Predictions of a model fitted to DFT for known or invented materials (not first-principles results):

MoAm₂N₄(311) surface (Fddd)
functional: ML-r²SCAN
WF: 3.83 eV

Mo₆CaLi₂Se₈ (Pca2₁), V_Ca migration, ion charge: 2, path: the easiest
functional: ML-HSE06 on a learned potential's paths
migration energy barrier: 0.95 eV

CoF₂ (Pbca)
functional: ML-r²SCAN+U
electron effective mass m*: 19.3 m0

MgBi₂SiO₆(32̄1̄2) surface (R3̄)
functional: ML-r²SCAN
surface energy: 0.80 J/m²